Machine-learning estimates, not calculations

Task: estimate the ML-estimated r2SCAN+rVV10 result for hexagonal erbium(0001) with a hexagonal terbium(0001) overlayer.
Answer: work of separation 2.4 J/m²

Q: What does ML-estimated r2SCAN+rVV10 give for cubic scandium dodecaboride (110) with a hexagonal titanium(0001) overlayer?
A: The work of separation is 6 J/m².

Task: estimate the ML-estimated r2SCAN+rVV10 result for tetragonal potassium tetrachloropalladate(II) (001) with a cubic Nb<sub>3</sub>Pt(110) overlayer (remark: this method failed a lab check: work of separation).
Answer: work of separation 1.9 J/m²

Task: estimate the ML-estimated r2SCAN+rVV10 result for I4/mmm In(110) on Pm-3m ScAl3(110).
Answer: work of separation 1.8 J/m²